- interface of CdS with InP0.125As0.875 on Ge(110): ML-HSE06 with spin–orbit coupling (remark: this method failed a lab check) valence-band offset (CdS minus InAs0.875P0.125) -1.6 eV
- Al0.4375Ga0.5625As/AlAs0.9375Sb0.0625 on AlAs0.9375Sb0.0625(001): ML-HSE06 with spin–orbit coupling (remark: this method failed a lab check) valence-band offset (Al0.4375Ga0.5625As minus AlAs0.9375Sb0.0625) 0.2 eV
- Al0.0625Ga0.9375As0.25Sb0.75/In0.4375Al0.5625As0.3125P0.1875Sb0.5 on Zn0.375Mg0.625Se(001): ML-HSE06 with spin–orbit coupling (remark: this method failed a lab check) valence-band offset (Al0.0625Ga0.9375As0.25Sb0.75 minus In0.4375Al0.5625As0.3125P0.1875Sb0.5) 0.4 eV
- interface of Mg0.5Zn0.5S with Al0.875Ga0.125As0.75Sb0.25 on MgS(110): ML-HSE06 with spin–orbit coupling (remark: this method failed a lab check) valence-band offset (Zn0.5Mg0.5S minus Al0.875Ga0.125As0.75Sb0.25) -2.1 eV
- interface of Ge with In0.0625Ga0.9375As0.875Sb0.125 on Ge(001): ML-HSE06 with spin–orbit coupling (remark: this method failed a lab check) valence-band offset (Ge minus In0.0625Ga0.9375As0.875Sb0.125) 0.3 eV
- interface of Ge0.75Si0.25 with Ge0.4375Si0.5625 on AlAs0.4375Sb0.5625(001): ML-HSE06 with spin–orbit coupling (remark: this method failed a lab check) valence-band offset (Si0.25Ge0.75 minus Si0.5625Ge0.4375) 0.2 eV
- interface of AlSb0.9375As0.0625 with InAs on In0.0625Ga0.9375Sb(001): ML-HSE06 with spin–orbit coupling (remark: this method failed a lab check) valence-band offset (AlAs0.0625Sb0.9375 minus InAs) 0.1 eV
- interface of AlP0.3125As0.6875 with Ga0.3125In0.6875P on GaAs(001): ML-HSE06 with spin–orbit coupling (remark: this method failed a lab check) valence-band offset (AlAs0.6875P0.3125 minus In0.6875Ga0.3125P) -0.2 eV